Estimated by a model fitted to DFT

HfRu(110) (Pm-3m) deposited on Mo2N(101) (I41/amd) by surrogate r²SCAN+rVV10 → interface separation energy 4.75 J/m^2
Mo(100) (Im-3m) deposited on GeAsSe(001) (Pnna) by surrogate r²SCAN+rVV10 (remark: this method failed a lab check: work of separation) → interface separation energy 2.7 J/m^2
HfO2(100) (P42/nmc) deposited on HfZrO4(001) (P21) [ferroelectric hafnia (100)] by surrogate r²SCAN+rVV10 → interface separation energy 2.2 J/m^2
Pm-3m ScPt3(111) on P41212 SiO2(101) by surrogate r²SCAN+rVV10 (remark: this method failed a lab check: work of separation) → interface separation energy 2.54 J/m^2
Mo(100) (Im-3m) deposited on Te2SO7(010) (Pmn21) by surrogate r²SCAN+rVV10 (remark: this method failed a lab check: work of separation) → interface separation energy 1.1 J/m^2
LaCuO3(11-20) (R-3c) deposited on Ga2Te5(101) (I4/m) by surrogate r²SCAN+rVV10 (remark: this method failed a lab check: work of separation) → interface separation energy 1.12 J/m^2
YSi2(10-10) (P6/mmm) deposited on RuO2(110) (P42/mnm) by surrogate r²SCAN+rVV10 → interface separation energy 3.06 J/m^2
Sc2C(01-11) (P-3m1) deposited on Sr2Si(001) (Pnma) by surrogate r²SCAN+rVV10 (remark: this method failed a lab check: work of separation) → interface separation energy 1.11 J/m^2
Fm-3m PtSn2(110) on P-3m1 Sc2C(10-10) by surrogate r²SCAN+rVV10 → interface separation energy 1.9 J/m^2
Cu2GeTe3(121) (Imm2) deposited on MoN(11-20) (P63mc) by surrogate r²SCAN+rVV10 → interface separation energy 2.04 J/m^2
Pb(111) on TiN(110) (rock salt structure) by surrogate r²SCAN+rVV10 (remark: this method has passed no lab check, and failed one on pairs that react) → work of interfacial separation per unit area 1.58 J/m^2
Sr(001) on V-ended V3Si(001) (A15 structure) by surrogate r²SCAN+rVV10 (remark: this method has passed no lab check, and failed one on pairs that react) → work of interfacial separation per unit area 1.77 J/m^2
LaZn5(10-10) (P6/mmm) deposited on Co2Si(101) (Pnma) by surrogate r²SCAN+rVV10 → interface separation energy 3.23 J/m^2
P-31m Ta2N(10-10) on P63/mmc Na3Sb(10-10) by surrogate r²SCAN+rVV10 (remark: this method failed a lab check: work of separation) → interface separation energy 1.24 J/m^2
Ru(10-10) (P63/mmc) deposited on AgAlSe2(110) (I-42d) by surrogate r²SCAN+rVV10 (remark: this method failed a lab check: work of separation) → interface separation energy 2.23 J/m^2
Sb2S3(100) (Pnma) deposited on BaAu2P4(111) (Fddd) by surrogate r²SCAN+rVV10 → interface separation energy 0.85 J/m^2
Pca21 ZrO2(210) on Pnma Ca2SiO4(010) by surrogate r²SCAN+rVV10 → interface separation energy 1.98 J/m^2
SrMg(111) (Pm-3m) deposited on LaZn(110) (Pm-3m) by surrogate r²SCAN+rVV10 → interface separation energy 1.44 J/m^2
P63/mmc ZrNi3(0001) on Fd-3m YPt2(111) by surrogate r²SCAN+rVV10 → interface separation energy 4.14 J/m^2
LaH2(110) (Fm-3m) deposited on LiPb(01-12) (R-3m) by surrogate r²SCAN+rVV10 → interface separation energy 1.04 J/m^2
MoP2(010) (Cmc21) deposited on SiO2(10-10) (P3221) by surrogate r²SCAN+rVV10 (remark: this method failed a lab check: work of separation) → interface separation energy 1.75 J/m^2
GaSb(110) (F-43m) deposited on CdGeAs2(101) (I-42d) by surrogate r²SCAN+rVV10 → interface separation energy 0.69 J/m^2
ZrOS(110) (P213) deposited on CdS(110) (F-43m) by surrogate r²SCAN+rVV10 → interface separation energy 1.24 J/m^2
MoP(0001) (P-6m2) deposited on ZnTe(111)A (F-43m) by surrogate r²SCAN+rVV10 (remark: this method failed a lab check: work of separation) → interface separation energy 2.32 J/m^2